These calculated values have been blurred a little, so none is exact

Crystal & Symmetry & System & Method & Remark & E$_b$ (Ti$_{Hf}^{×}$ + N$_{i}$′′′ ⇌ (Ti$_{Hf}$-N$_{i}$)′′′, positive means attraction) [eV] \\
\hline
monoclinic HfO$_2$ & P2$_1$/c & Ti-N pair (Ti$_{Hf}$–N$_{i}$) & approximate HSE06 & Ti_Hf–N_i(-3) can rearrange into a lower defect; Ti_Hf–N_i can rearrange into a lower defect; N_i(-3) can rearrange into a lower defect; the host may rearrange around N_i(-3); N_i can rearrange into a lower defect & 0.65 \\